Neural-network predictions (not first-principles results)

palladium monosulfide (P4₂/m), substitutional F on the S site (FS), at the chemical potential limit most favorable to the defect | ML-r2SCAN with HSE06 band edges (remark: further charges may be stable) | E_form at the VBM (q = +1) -0.40 eV
Ag2HgSnSe3S (Cm), interstitial H, in the growth that favours it most | ML-r2SCAN+rVV10 with HSE06 band edges (remark: further charges may be stable) | E_form at the VBM (q = +1) 0.59 eV